Surrogate-model predictions

[ML-r2SCAN+rVV10] TaRu(111) on top of ThRh₃(100): work of separation W_sep = 5.9 J/m²
[ML-r2SCAN+rVV10] Sr₃P₄(110) on top of orthorhombic BaTiO₃(100): work of separation W_sep = 1.3 J/m²
[ML-r2SCAN+rVV10] Ce(111) on Re-ended ReB2(0001) (rhenium diboride structure) (remark: this method has passed no lab check, and failed one on pairs that react): work of separation W_sep = 3.9 J/m²
[ML-r2SCAN+rVV10] Li₃TaO₄(001) on top of InP(110): work of separation W_sep = 0.6 J/m²
[ML-r2SCAN+rVV10] Cr(110) deposited on OsO₂(110) (rutile structure) (remark: this method has passed no lab check, and failed one on pairs that react): work of separation W_sep = 4 J/m²
[ML-r2SCAN+rVV10] Mg(10-11) on top of Au(110): work of separation W_sep = 2.8 J/m²
[ML-r2SCAN+rVV10] Ti₂N(111) on top of PtGe(011): work of separation W_sep = 3.2 J/m²
[ML-r2SCAN+rVV10] Fd-3m HfW2(110) on Fm-3m NdTe(100): work of separation W_sep = 2.4 J/m²
[ML-r2SCAN+rVV10] Tl(0001) deposited on TaN(001) (rock salt structure) (remark: this method has passed no lab check, and failed one on pairs that react): work of separation W_sep = 1.1 J/m²
[ML-r2SCAN+rVV10] NaI(100) on top of BaZnOS(010): work of separation W_sep = 0.3 J/m²
[ML-r2SCAN+rVV10] ZrB₁₂(100) on top of IrGe(001): work of separation W_sep = 2.8 J/m²
[ML-r2SCAN+rVV10] Fd-3m LiZn(111) on F-43m AlP(111)A (remark: this method failed a lab check: work of separation): work of separation W_sep = 1.5 J/m²